# Values estimated by a neural network for known or invented materials

When InHf₂O₄N in Cmcm is calculated with ML-r2SCAN and HSE06, the optical dielectric constant is 4.20. When Y₂Pt₂Si₃ in Cmcm is calculated with ML-PBEsol, the shear modulus μ is 79 GPa. We ran ML-r2SCAN+rVV10 on a (001)-oriented SrCaPd surface in P2₁/m and found that its vacuum work function is 2.69 eV. We ran ML-r2SCAN+rVV10 with HSE06 band edges on Fm-3m TaC(100) on Fm-3m CoO(100) (remark: this method failed a lab check) and found that its Schottky barrier height for electrons is 1.87 eV. We ran ML-r2SCAN on swedenborgite (NaBe₄SbO₇) (remark: without LO-TO splitting) and found that its top zone-centre optical mode is 987 1/cm. When MoN on 3C-SiC(001) is calculated with ML-r2SCAN, the interfacial energy is -2.61 J/m^2. When melt-quenched amorphous Al₂₅.₂Mg₁₀.₁B₆.₇O₅₈ is calculated with ML-r2SCAN with HSE06's shift (remark: a learned potential made the glass; this method failed a lab check), the predicted Tauc gap is 5.49 eV. We ran ML-HSE06 on Ni2MnO4 in Pc and found that its predicted energy band gap is 2.32 eV. When CaHf₃TiN₅ in Amm2 is calculated with ML-r2SCAN, the shear modulus μ is 168 GPa. We ran ML-HSE06 + spin-orbit coupling on the GaSb₀.₆₈₇₅As₀.₃₁₂₅/Cd₀.₆₂₅Mg₀.₃₇₅S₀.₆₈₇₅Se₀.₂₅Te₀.₀₆₂₅ heterojunction on a (001) InP substrate (remark: this method failed a lab check) and found that its conduction band offset E_c(Cd₀.₆₂₅Mg₀.₃₇₅S₀.₆₈₇₅Se₀.₂₅Te₀.₀₆₂₅) − E_c(GaAs₀.₃₁₂₅Sb₀.₆₈₇₅) is -0.23 eV. When melt-quenched amorphous In₂₉.₉Hf₅.₇Sn₂.₇O₆₁.₇ is calculated with ML-r2SCAN with HSE06's shift (remark: a learned potential made the glass; this method failed a lab check), the predicted Tauc gap is 2.48 eV. When Ti₄NbTe₈ in C2/m is calculated with ML-r2SCAN+rVV10, the shear modulus μ is 35.4 GPa. We ran ML-HSEsol on CaZnSnAsP₃ in I2₁2₁2₁ and found that its static ε_r is 16.6. When Li on Re's site in Tl2ReTcS4 in R-3 (in the growth that favours it most) is calculated with ML-r2SCAN with HSE06 band edges (remark: further charges may be stable), the defect formation energy at mid-gap is 1.97 eV. When KBaPaO₄ in I4mm is calculated with ML-HSE06, the optical dielectric constant is 3.40. We ran ML-HSE06 on Cs₄Nd₄ZrS₃O₈ in Pc (remark: 4f levels left out) and found that its predicted energy band gap is 3.41 eV. We ran an ML model of a learned potential on melt-quenched amorphous SiTeSe (atomic ratio Si:Te:Se = 20:25:55) and found that its density ρ is 3.95 g/cc. When Zn₂InAgSnS₇ in R3 is calculated with ML-HSE06, the optical dielectric constant is 7.36. When melt-quenched amorphous SnGeSb (atomic ratio Sn:Ge:Sb = 18:53:29) is calculated with ML-r2SCAN with HSE06's shift (remark: a learned potential made the glass; this method failed a lab check), the predicted Tauc gap is 0.27 eV. We ran ML-r2SCAN on Sr2CrO5 in Cm and found that its bulk elastic modulus is 46.0 GPa. When one barium and one lanthanum atom with their lattice sites swapped in Ba₃LaAl₉O₁₈ in P6₃/m (charge: 0) is calculated with ML-r2SCAN, the swap energy ΔE_swap for two nearby atoms is 1.64 eV. We ran ML-r2SCAN+rVV10 on a neutral Te vacancy (VTe) in AgAcTe₂ in R-3m (Te-rich) and found that its formation enthalpy is 3.00 eV. When Ni₂AlSe₄ in P-3m1 is calculated with ML-r2SCAN+rVV10, the ω_p is 2.49 eV. When interstitial O in Y2O3 in R-3c (in the growth that favours it most) is calculated with ML-r2SCAN with HSE06 band edges (remark: further charges may be stable), the defect formation energy at mid-gap is 0.75 eV.